Approximate values: calculated results with some random noise added.

Turning to the β-Ga$_{1.75}$Al$_{0.25}$O$_3$/β-Ga$_2$O$_3$ heterojunction (substrate: β-AlGaO$_3$(001)), the approximate dielectric-dependent hybrid + spin-orbit coupling CBM of β-Ga$_2$O$_3$ relative to β-Al$_{0.25}$Ga$_{1.75}$O$_3$ amounts to -0.57 eV.
Approximate HSE06 + spin-orbit coupling predicts the n-SBH change for P for Ge in plane 3 (site 1, with 4 Ge as neighbours) at a contact of amorphous Ti0.50Ge0.50 on Ge, sample 2 to be -0.5 eV.
The entry for ZnS0.1875Se0.8125/GaAs0.8125P0.1875 on Ge(110) (remark: this method failed a lab check: barrier for electrons) records the approximate HSE06 + spin-orbit coupling CBM of GaAs$_{0.8125}$P$_{0.1875}$ relative to ZnS$_{0.1875}$Se$_{0.8125}$ as -0.07 eV.
The approximate r2SCAN result for the maximum saddle-point energy of jumps in which the solute moves of In-vacancy-assisted migration of In-site Sn in indium phosphide (InP) (No. 216, zinc-blende, 2- charge state) is about 1.81 eV.
Result for the Na$_\text{i}$-Al$_\text{Si}$ complex in quartz (silica) (No. 154), approximate r2SCAN level, (+/0) defect level above the top of the valence band: about 0.1 eV.
Density functional theory with approximate r2SCAN+rVV10 with HSE06 band edges puts the Φ$_{Bp}$ for the ZrW$_2$(111)/Nb$_2$O$_5$(100) interface (remark: this method failed a lab check: a barrier's change between two metals on one substrate) at about 3.87 eV.
According to approximate r2SCAN, the (2−/3−) defect level above the top of the valence band for the N$_\text{i}$-Ta$_\text{Hf}$ complex in monoclinic hafnium oxide (remark: Ta_Hf–N_i(-2) can rearrange into a lower defect; Ta_Hf–N_i can rearrange into a lower defect) equals about 4.8 eV.
Property: pair binding energy for P$_\text{Si}$[3−] + Ti$_\text{Hf}$[2−] → (P$_\text{Si}$–Ti$_\text{Hf}$)[5−] (energy released on pairing); system: the Ti$_\text{Hf}$-P$_\text{Si}$ complex in hafnon (hafnium silicate) (remark: P_Si–Ti_Hf(-5) may not be converged; some electrons of P_Si(-3) may be the host's own); approximate r2SCAN value: -1.12 eV.
Approximate r2SCAN predicts the pair binding energy for C$_\text{Al}$[0] + Mg$_\text{Al}$[−] → (C$_\text{Al}$–Mg$_\text{Al}$)[−] (energy released on pairing) for the Mg$_\text{Al}$-C$_\text{Al}$ complex in alpha-alumina (No. 167) to be about 0.46 eV.
